# Output of a DFT surrogate for materials that may not exist

ML-r2SCAN meta-GGA run on Sr2Pt3O8 (R-3m) finished: vibrational free energy (200 K) = 56.6 meV/atom
ML-r²SCAN+U run on CaCo2F6 (Pc) finished: vibrational free energy (200 K) = 33.7 meV/atom
ML-r2SCAN meta-GGA run on La2PtO4 (Cmce) finished: vibrational free energy (200 K) = 35.2 meV/atom
ML-r²SCAN+U run on CaBiSc2O6 (R3) finished: vibrational free energy (200 K) = 47.0 meV/atom